Note: every value here is a machine-learned estimate of the named method's result; none was calculated or measured. Some random noise has been added.

In the estimated DFT-HSE06 description of a monovacancy with three Si and one Zn substituted in its first shell in germanium (remark: all defects neutral), the total binding energy is about 1.27 eV.
The interstitial binding energy (relative to the existing neutral cluster and a distant neutral interstitial, positive if bound) obtained with estimated DFT-HSE06 for an interstitial Cl atom bound to the InV complex in diamond cubic Si (Fd-3m) is 3.3 eV.
Estimated binding energy of the complex for neutral defects (positive = bound) for the (V_Ge–Fᵢ) defect complex in zinc blende SiGe (an ordered alloy) (estimated DFT-HSE06): about 2.0 eV.
Checked the estimated DFT-HSE06 binding energy (positive if they attract) (between neutral defects) for the Ni(Si)–Fe(i) pair in silicon and got about 2.0 eV.
For the pair binding energy (neutral defects, positive = bound) of a complex of a Br atom occupying a Ge lattice site and a Li atom occupying a Ge lattice site in zinc blende SiGe (F-43m, an ordered alloy), estimated DFT-HSE06 yields 3.09 eV.
Estimated DFT-HSE06 | interstitial Mo next to interstitial Pt in diamond cubic Si (Fd-3m) | complex binding energy (isolated defects minus complex) for neutral pair from neutral constituents | 1.0 eV
The value we adopt for the estimated DFT-HSE06 binding energy Eb for neutral pair from neutral constituents (energy released on pairing) of the O–Zr complex (O_Si–Zr_i) in diamond cubic silicon (#227) is 2.7 eV.
With exchange and correlation described by estimated DFT-HSE06, the binding energy for neutral pair from neutral constituents (> 0 is attractive) for the P(Ge)–Ta(i) center in zinc-blende SiGe (F-43m, No. 216, an ordered alloy) is 0.82 eV.
In estimated DFT-HSE06, the neutral-interstitial binding energy associated with an interstitial Pt atom attached to a vacant site bordered by four Ge in substitutional positions in diamond cubic Si (Fd-3m) is 4.0 eV.
The short answer is that the estimated DFT-HSE06 attachment energy (one extra neutral interstitial joining a neutral cluster, positive if bound) for diamond cubic Si (Fd-3m) containing the Ru_i defect attached to a vacancy decorated with two Be on adjacent substitutional sites is 3.1 eV.
What does estimated DFT-HSE06 give for the binding energy (positive if they attract) (between neutral defects) of the Co(Ge)–Pd(Si) pair in zinc-blende SiGe (an ordered alloy)? 0.6 eV.
